Estimated by a model fitted to DFT

Crystal, Space group, Case, Method, Remark, Result
SiC, F-43m, "Ru migration by the vacancy mechanism, 3C, on C's site, paired with a vacancy of C, charge +2", ML-estimated r2SCAN, -, migration barrier 5.88 eV
cubic InP, F-43m, N_P–Ga_P, ML-estimated HSE06, -, E_bind (energy cost of separating the pair) for Ga_P′ + N_P× → (Ga_P–N_P)′ 0.26 eV
beta-Si3N4, -, Li_i–H_i, ML-estimated HSE06, shallow levels aren't counted, (0/2+) charge transition level above the VBM 2.33 eV
alpha-Al2O3, R-3c, F_O–As_O, ML-HSE06, -, E_bind (energy cost of separating the pair) for As_O•••• + F_O• → (As_O–F_O)••••• -0.99 eV